WSi gate on a-Al$_2$O$_3$
functional: ML-DFT (r2SCAN)
remark: a learned potential made the glass
unrelaxed work of separation: 1.21 J/m²

RuTi gate on a-Al$_2$O$_3$, with 4.5 interfacial O atoms per nm²
functional: ML-DFT (r2SCAN)
remark: a learned potential made the glass
unrelaxed work of separation: 3.06 J/m²

Ir$_3$Zn gate on a-Al$_2$O$_3$
functional: ML-DFT (r2SCAN)
remark: a learned potential made the glass
unrelaxed work of separation: 1.40 J/m²

largely disordered AgPb gate on a-HfO$_2$
functional: ML-DFT (r2SCAN)
remark: a learned potential made the glass
unrelaxed work of separation: 0.34 J/m²

BiLa gate on a-HfSiO$_4$
functional: ML-DFT (r2SCAN)
remark: a learned potential made the glass
unrelaxed work of separation: 1.54 J/m²

NbMo gate on a-SiO$_2$
functional: ML-DFT (r2SCAN)
remark: a learned potential made the glass
unrelaxed work of separation: 2.03 J/m²

NiPd gate on a-HfSiO$_4$
functional: ML-DFT (r2SCAN)
remark: a learned potential made the glass
unrelaxed work of separation: 0.84 J/m²

AlLu on amorphous SiO2
functional: ML-DFT (r2SCAN)
remark: a learned potential made the glass
unrelaxed work of separation: 2.40 J/m²

CdRe gate on a-SiO$_2$
functional: ML-DFT (r2SCAN)
remark: a learned potential made the glass
unrelaxed work of separation: 0.24 J/m²

largely disordered Au$_3$Al gate on a-ZrO$_2$, with 7 interfacial O atoms per nm²
functional: ML-DFT (r2SCAN)
remark: a learned potential made the glass
unrelaxed work of separation: 4.45 J/m²

crystalline Zr on amorphous HfSiO4
functional: ML-DFT (r2SCAN)
remark: a learned potential made the glass
unrelaxed work of separation: 3.08 J/m²

W$_3$Ti gate on a-HfO$_2$, with 7 interfacial O atoms per nm²
functional: ML-DFT (r2SCAN)
remark: a learned potential made the glass
unrelaxed work of separation: 3.34 J/m²

crystalline IrSc on amorphous HfSiO4
functional: ML-DFT (r2SCAN)
remark: a learned potential made the glass
unrelaxed work of separation: 3.19 J/m²

Mo3Lu on amorphous Al2O3
functional: ML-DFT (r2SCAN)
remark: a learned potential made the glass
unrelaxed work of separation: 2.92 J/m²

largely disordered TiZn gate on a-HfO$_2$, with 2 interfacial O atoms per nm²
functional: ML-DFT (r2SCAN)
remark: a learned potential made the glass
unrelaxed work of separation: 3.60 J/m²

Be3Au on amorphous Al2O3
functional: ML-DFT (r2SCAN)
remark: a learned potential made the glass
unrelaxed work of separation: 2.63 J/m²

GaV gate on a-SiO$_2$
functional: ML-DFT (r2SCAN)
remark: a learned potential made the glass
unrelaxed work of separation: 0.19 J/m²

largely disordered BaW gate on a-ZrO$_2$
functional: ML-DFT (r2SCAN)
remark: a learned potential made the glass
unrelaxed work of separation: 3.09 J/m²

largely disordered Hf$_3$La gate on a-Al$_2$O$_3$
functional: ML-DFT (r2SCAN)
remark: a learned potential made the glass
unrelaxed work of separation: 4.09 J/m²

Co$_3$Ni gate on a-ZrO$_2$
functional: ML-DFT (r2SCAN)
remark: a learned potential made the glass
unrelaxed work of separation: 1.94 J/m²

Zr$_3$Ca gate on a-SiO$_2$
functional: ML-DFT (r2SCAN)
remark: a learned potential made the glass
unrelaxed work of separation: 2.64 J/m²

crystalline TaPb gate on a-HfO$_2$, with 7 interfacial O atoms per nm²
functional: ML-DFT (r2SCAN)
remark: a learned potential made the glass
unrelaxed work of separation: 2.38 J/m²

crystalline CdV gate on a-HfO$_2$
functional: ML-DFT (r2SCAN)
remark: a learned potential made the glass
unrelaxed work of separation: 1.87 J/m²

LaTa on amorphous ZrO2
functional: ML-DFT (r2SCAN)
remark: a learned potential made the glass
unrelaxed work of separation: 3.37 J/m²

Ti3Pt on amorphous HfSiO4
functional: ML-DFT (r2SCAN)
remark: a learned potential made the glass
unrelaxed work of separation: 2.74 J/m²

crystalline WZr on amorphous Al2O3 with 2 O/nm² between them
functional: ML-DFT (r2SCAN)
remark: a learned potential made the glass
unrelaxed work of separation: 3.28 J/m²

crystalline TaZrN$_2$ gate on a-HfO$_2$
functional: ML-DFT (r2SCAN)
remark: a learned potential made the glass
unrelaxed work of separation: 1.23 J/m²

Si3Ba on amorphous ZrO2 with 7 O/nm² between them
functional: ML-DFT (r2SCAN)
remark: a learned potential made the glass
unrelaxed work of separation: 2.76 J/m²

In3Ti on amorphous ZrO2
functional: ML-DFT (r2SCAN)
remark: a learned potential made the glass
unrelaxed work of separation: 1.11 J/m²

Nb$_3$Si gate on a-HfSiO$_4$
functional: ML-DFT (r2SCAN)
remark: a learned potential made the glass
unrelaxed work of separation: 1.56 J/m²

ZrSi on amorphous ZrO2
functional: ML-DFT (r2SCAN)
remark: a learned potential made the glass
unrelaxed work of separation: 2.59 J/m²

AgSi gate on a-ZrO$_2$
functional: ML-DFT (r2SCAN)
remark: a learned potential made the glass
unrelaxed work of separation: 1.25 J/m²